| Compound | Symmetry | Functional | Remark | Result |
|---|---|---|---|---|
| Si/GeSn (6.25% Sn) interface, (001) orientation, at the in-plane lattice constant of GaAs | - | ML-HSE06+SOC | this method failed a lab check | conduction-band offset (Ge0.9375Sn0.0625 minus Si) 0.64 eV |
| triclinic Al4O3(SbO4)2 | No. 2 | ML-r2SCAN | - | estimated electronic band gap 2.93 eV |